* Al2 Ba16 Sn1 Zr8 [No. 71]: ML-r²SCAN formation energy 0.01 eV/atom
* Cd1 Mg1 N1 Ti2 [No. 6]: ML-r²SCAN formation energy -0.81 eV/atom
* B2 Ge1 Ta1 [No. 223]: ML-r²SCAN formation energy 0.01 eV/atom
* Al2 Ga1 Se6 Sm3 [No. 143]: ML-HSE06+D3 formation energy -1.50 eV/atom